# Machine-learning estimates for possibly hypothetical materials

[ML-DFT (r2SCAN)] MgZr4CrBi6Au7 (space group Cmmm): Poisson ratio = 0.351
[ML-DFT (r2SCAN)] Mg5Rh6In (space group Immm): Poisson ratio = 0.278
[ML-r²SCAN+rVV10] La6P5S (space group C2/m): Poisson ratio = 0.247
[ML-DFT (r2SCAN)] La2TiTa4Ga3 (space group P-4m2): Poisson ratio = 0.330